Neural-network predictions for possibly hypothetical materials (not simulated directly):

With ML-r2SCAN+rVV10, we obtain for AcY3BiTe [R-3m] a bulk modulus (K) of 52 GPa.
With ML-DFT-r2SCAN, we obtain for Pt3Te2 [Cmcm] a bulk modulus (K) of 137 GPa.
With ML-DFT-r2SCAN, we obtain for Cr3In3N2Ni4O3Zr18 [P4/mmm, no. 123] a bulk modulus (K) of 138 GPa.
Calculations on BTi2RuO6 [P1] with ML-r2SCAN+U yield a bulk modulus (K) of 204 GPa.
With ML-DFT-r2SCAN, we obtain for Pd9ZnSb2 (palladium zinc antimonide) [P4/mmm, no. 123] a bulk modulus (K) of 166 GPa.
With ML-DFT-r2SCAN, we obtain for V3CrPd12 intermetallic [P4/mmm, no. 123] a bulk modulus (K) of 180 GPa.
Calculations on SrAg2Au2 intermetallic [I4/mmm, no. 139] with ML-DFT-r2SCAN yield a bulk modulus (K) of 71 GPa.
With ML-DFT-r2SCAN, we obtain for Ti6ZnSe2 (titanium zinc selenide) [P-62m, no. 189] a bulk modulus (K) of 134 GPa.